{"formula": "Ba4Al10Mo3Rh3Au9", "sg": "No. 146", "xc": "ML-r²SCAN", "imaginary part of the dielectric constant at a wavelength of 633 nm": 19.8}
{"formula": "Zr3AgIr4", "sg": "No. 59", "xc": "ML-r²SCAN", "imaginary part of the dielectric constant at a wavelength of 633 nm": 22.5}